Estimated by a model fitted to DFT

Compound, Functional, Remark, Result
Fd-3m ScNi2(100) on P-6m2 NbN(10-10), estimated r2SCAN+rVV10, -, ideal work of separation (W_sep) 3.19 J m-2
HfMo2(100) on a ScGe2(010) substrate, estimated r2SCAN+rVV10, -, ideal work of separation (W_sep) 4.59 J m-2
ZrSi(010) on a MgAl2O4(100) substrate, estimated r2SCAN+rVV10, this method failed a lab check: work of separation, ideal work of separation (W_sep) 1.38 J m-2
Zr5Si3(10-10) on a KSmS2(10-14) substrate, estimated r2SCAN+rVV10, this method failed a lab check: work of separation, ideal work of separation (W_sep) 1.51 J m-2
HgIn(01-12) on a Mo3B2(100) substrate, estimated r2SCAN+rVV10, -, ideal work of separation (W_sep) 2.56 J m-2
PtS(110) on a ZrS3(001) substrate, estimated r2SCAN+rVV10, -, ideal work of separation (W_sep) 0.47 J m-2
RbTbS2(10-14) on a KLuS2(10-14) substrate, estimated r2SCAN+rVV10, -, ideal work of separation (W_sep) 1.06 J m-2
HoHg(100) on a Pd4S(001) substrate, estimated r2SCAN+rVV10, -, ideal work of separation (W_sep) 4.4 J m-2
Al(110) on a hexagonal MoTe2(0001) substrate, estimated r2SCAN+rVV10, this method failed a lab check: work of separation, ideal work of separation (W_sep) 0.45 J m-2
Li2ZrF6(10-11) on a CdAs2O6(10-11) substrate, estimated r2SCAN+rVV10, -, ideal work of separation (W_sep) 0.98 J m-2
Na2S(111) on a Na2O(110) substrate, estimated r2SCAN+rVV10, -, ideal work of separation (W_sep) 0.67 J m-2
Sr(001) in contact with HfC(110), estimated r2SCAN+rVV10, "this method has passed no lab check, and failed one on pairs that react", separation work 2.44 J m-2
TaN(10-11) [P-6m2] on a Nb(110) substrate, estimated r2SCAN+rVV10, -, ideal work of separation (W_sep) 4.45 J m-2
P21/m ZrSe3(001) on Fd-3m Si(100), estimated r2SCAN+rVV10, -, ideal work of separation (W_sep) 0.85 J m-2
Au(111) in contact with YSi(010), estimated r2SCAN+rVV10, "this method has passed no lab check, and failed one on pairs that react", separation work 2.52 J m-2
SrSn(111) on a W2C(101) substrate, estimated r2SCAN+rVV10, -, ideal work of separation (W_sep) 2.63 J m-2